Output of a DFT surrogate for known or invented materials (not simulated directly).

ML-DFT-r2SCAN run on crystalline PbC on amorphous HfO2 (remark: a learned potential made the glass; this method failed a lab check) finished: effective work function = 4.16 eV
ML-DFT-HSE06 run on Y3ThSb4 (Cmmm, #65) finished: predicted band gap = 0.00 eV
ML-DFT-r2SCAN run on Cl dissolved in Mo at 600 K finished: free energy of segregation to grain boundaries = -2.25 eV
ML-r2SCAN+rVV10 run on non-crystalline Hf0.47Si0.37Y0.16Ox (remark: a learned potential made the glass) finished: Young's modulus = 107 GPa
ML-DFT-r2SCAN run on Y7Au2Se2 (Imm2, #44) finished: formation energy = -1.09 eV per atom
ML-DFT-r2SCAN run on Mg2VAg2AsO10 (Pc, #7) finished: bulk modulus = 90 GPa
ML-DFT-HSE06 run on ZnGaAlTe2Se2 (P1, #1), missing Zn atom (remark: further charges may be stable) finished: transition level above valence band (0/-1) = 0.53 eV
ML-r2SCAN+rVV10 run on HfPtRh (P-62m, #189) finished: predicted band gap = 0.00 eV